Machine-learning estimates for known or invented materials (not simulated directly)

Task: estimate the ML-DFT-r2SCAN result for a (100)-oriented Mg$_{6}$Rh surface (#2).
Answer: adsorption energy E$_{ads}$ of O at the r2SCAN level -2.2 eV